## monoclinic ErTi2O5 in Cc, monoclinic
ML-r2SCAN+U and HSE06 results
reflectance in the transparent region below the gap: 0.15

## cubic Ba6ZrSe8 in Fm-3m, cubic
ML-r2SCAN and r2SCAN+rVV10 results
reflectance in the transparent region below the gap: 0.15

## tetragonal SrSc2Se4 in I-42d, tetragonal
ML-HSE06 results
reflectance in the transparent region below the gap: 0.22

## orthorhombic nickel diselenite in Pbcn, orthorhombic
ML-r2SCAN+U and HSE06 results
reflectance in the transparent region below the gap: 0.10

## orthorhombic Ga4FeO7 in Pmn21, orthorhombic
ML-HSE06 results
reflectance in the transparent region below the gap: 0.08

## ReCl4 in P-1
ML-HSE06 results
reflectance in the transparent region below the gap: 0.12

## LiVO3 in R3c
ML-HSE06 results
reflectance in the transparent region below the gap: 0.15

## rhombohedral CuWS2 in R3m, rhombohedral
ML-r2SCAN and PBEsol+U results
reflectance in the transparent region below the gap: 0.35

## orthorhombic KSrPS4 in Pnma, orthorhombic
ML-r2SCAN and r2SCAN+rVV10 results
reflectance in the transparent region below the gap: 0.10

## orthorhombic Ga4SnO7 in Pmn21, orthorhombic
ML-HSE06 results
reflectance in the transparent region below the gap: 0.09

## rhombohedral CaCd(SeO4)2 in R-3, rhombohedral
ML-HSE06 results
reflectance in the transparent region below the gap: 0.07

## monoclinic BaBiO2(VO3) in Cm, monoclinic
ML-r2SCAN results
reflectance in the transparent region below the gap: 0.11

## orthorhombic strontium zinc oxysulfide in Cmcm, orthorhombic
ML-HSE06 results
reflectance in the transparent region below the gap: 0.12

## Sc2SnS5 in Pnma
ML-r2SCAN results
reflectance in the transparent region below the gap: 0.24

## CaMnYO5 in C2/c
ML-HSE06 results
reflectance in the transparent region below the gap: 0.11

## monoclinic BaB2Se4 in Cc, monoclinic
ML-r2SCAN results
reflectance in the transparent region below the gap: 0.15

## monoclinic CuCoF3 in Cc, monoclinic
ML-HSE06 results
reflectance in the transparent region below the gap: 0.063

## monoclinic Sr8YAg6SbO15 in C2, monoclinic
ML-HSE06 results
reflectance in the transparent region below the gap: 0.11

## tetragonal Ti2O3F2 in I41/amd, tetragonal
ML-HSE06 results
reflectance in the transparent region below the gap: 0.12

## rhombohedral LiTmS2 in R-3m, rhombohedral
ML-r2SCAN results
reflectance in the transparent region below the gap: 0.15

## monoclinic HgCdS4 in P21/c, monoclinic
ML-HSE06 results
reflectance in the transparent region below the gap: 0.19

## trigonal BaAlGeH in P3m1, trigonal
ML-r2SCAN results
reflectance in the transparent region below the gap: 0.31

## Y2HfTe5 in Pnma
ML-HSE06 results
reflectance in the transparent region below the gap: 0.30

## ZnInGaTeSe3 in P1
ML-r2SCAN and r2SCAN+rVV10 results
reflectance in the transparent region below the gap: 0.21